{"compound": "amorphous Nb67Si20Pt11Hf2 oxynitride with 36% N", "method": "ML-r2SCAN+rVV10", "remark": "a learned potential made the glass", "formation energy per atom [eV atom⁻¹]": -2.17}
{"compound": "a-W0.71Pb0.19Ti0.06Te0.04O2.52", "method": "ML-r2SCAN+rVV10", "remark": "a learned potential made the glass", "formation energy per atom [eV atom⁻¹]": -2.22}